# Estimates from a network trained on simulations for known or invented materials (not first-principles results)

ML-r2SCAN with HSE06 band edges gives Vac(Al) in ZnAl2Se3S (space group P1) (in the growth that favours it most) (remark: further charges may be stable) a formation energy ΔE_f with the Fermi level at the center of the bandgap of 2.26 eV.

ML-r2SCAN+rVV10 with HSE06 band edges predicts that Vac(O) in TiPbO3 (space group P2_1/m) (in the growth that favours it most) (remark: further charges may be stable) has a formation energy ΔE_f with the Fermi level at the center of the bandgap of 1.17 eV.

an ML model of the study of a defect (r2SCAN, against HSE06's band edges) predicts that W(Ta) in LaTaO4 (space group P2_1/c) (remark: further charges may be stable) has a ΔE_f of the defect at midgap under optimal growth conditions for its formation of -0.54 eV.

an ML model of the study of a defect (r2SCAN, against HSE06's band edges) gives N(i) in SrZn2O3 (space group Immm) (remark: further charges may be stable) a ΔE_f of the defect at midgap under optimal growth conditions for its formation of 4.64 eV.